Surrogate-model predictions

We ran surrogate r2SCAN+rVV10 on Pm-3m MgPd(110) on Pmn21 Te2SO7(010) (remark: this method failed a lab check: work of separation) and found that its ideal work of separation is 0.56 J/m².
When tetragonal La2O2Te(102) covered by orthorhombic Ni3B(010) is calculated with surrogate r2SCAN+rVV10 (remark: this method failed a lab check: work of separation), the ideal work of separation is 1.7 J/m².
When trigonal La2O2S(01-11) covered by rhombohedral Ti2O3(11-20) is calculated with surrogate r2SCAN+rVV10 (remark: this method failed a lab check: work of separation), the ideal work of separation is 0.89 J/m².
We ran surrogate r2SCAN+rVV10 on post-perovskite CaPtO3(010) covered by orthorhombic BiInO3(100) and found that its ideal work of separation is 1.55 J/m².
We ran surrogate r2SCAN+rVV10 on Im-3m W(110) on Fd-3m LuIr2(110) and found that its ideal work of separation is 5.05 J/m².
When Fm-3m Co2MnAl(100) on Pbam Bi2Al4O9(001) is calculated with surrogate r2SCAN+rVV10 (remark: this method failed a lab check: work of separation), the ideal work of separation is 1.49 J/m².
We ran surrogate r2SCAN+rVV10 on cubic AgBr(111) covered by hexagonal Be(10-11) (remark: this method failed a lab check: work of separation) and found that its ideal work of separation is 1.07 J/m².
When rhombohedral CuRhO2(01-12) covered by cubic V3Sn(100) is calculated with surrogate r2SCAN+rVV10 (remark: this method failed a lab check: work of separation), the ideal work of separation is 3.14 J/m².
When cubic MgSe(100) covered by body-centered cubic Nb(100) is calculated with surrogate r2SCAN+rVV10 (remark: this method failed a lab check: work of separation), the ideal work of separation is 1.73 J/m².
We ran surrogate r2SCAN+rVV10 on trigonal Ta2C(01-11) covered by cubic NiAl(110) and found that its ideal work of separation is 3.33 J/m².
When orthorhombic Mo2C(010) covered by cubic Ir(110) is calculated with surrogate r2SCAN+rVV10, the ideal work of separation is 5.38 J/m².
When cubic ScS(100) covered by rhombohedral MoB2(10-11) is calculated with surrogate r2SCAN+rVV10, the ideal work of separation is 2.09 J/m².